Estimated by a model fitted to DFT

Ag(001)/GaN(10−10) (wurtzite structure) by surrogate r²SCAN+rVV10 (remark: this method failed its lab check) => work of separation 1.37 J/m²